These notes report only estimates from a machine-learned model of what the named methods would give, not calculations or measurements. Some random noise has been added.

Question: For the Bi_O–Pdᵢ complex in α-SnO, what is the Eb for neutral defects (isolated defects minus complex) in ML-HSE06? Answer: about 0.8 eV.
Within the ML-HSE06 approximation, the E_bind (neutral defects, positive means attraction) for a defect pair of a manganese-for-copper substitution and an oxygen vacancy defect in cuprite (Cu2O) takes the value about 0.5 eV.
The predicted interface segregation energy (lowest-energy interface site minus semiconductor bulk site) for the C interstitial at the buried interface of Ni2Si (Co2Si type)-covered Ge(110) (remark: an idealized interface), using ML-r2SCAN, is -2.52 eV.
According to ML-HSE06, the association energy (neutral pair from neutral constituents, positive = bound) for a complex of an interstitial O atom and In at the Ge position in zinc blende Si0.5Ge0.5 (ordered alloy structure) equals 0.45 eV.
According to ML-HSE06, the binding energy E_b for neutral pair from neutral constituents (energy released on pairing) for a pair made of gold in an interstitial position and bismuth substituting for oxygen in tetragonal SnO equals about 0.4 eV.
ML-r2SCAN+rVV10 | the Ru(0001)/Al2SiO5(001) stack with F at 3/4 monolayer coverage between the layers (remark: this method failed a lab check: a work of adhesion's change between two substrates) | relaxed work of separation (impurity left on the energetically preferred surface) | 1.2 J/m2
